Estimated by a model fitted to DFT

## VRh3(111) [Pm-3m] on top of PtIn2(110) [Fm-3m]
ML-estimated r²SCAN+rVV10 results
work of separation: 3.07 J/m²

## LiPd(0001) [P-6m2] on top of Hf3Te2(001) [I4/mmm]
ML-estimated r²SCAN+rVV10 results
work of separation: 1.27 J/m²

## I-42d CuGaSe2(101) on P21/c Sr2B2O5(100)
ML-estimated r²SCAN+rVV10 results
work of separation: 1.08 J/m²

## Fm-3m Pd(100) on C2/m Sr2Ru3O10(10-1)
ML-estimated r²SCAN+rVV10 results
work of separation: 2.18 J/m²